Surrogate-model predictions

cubic Ge (110) covered by rhombohedral FeBO3 (10-11)
functional: ML-r²SCAN+rVV10
work per unit area to separate the interface into two free surfaces: 1.2 J m⁻²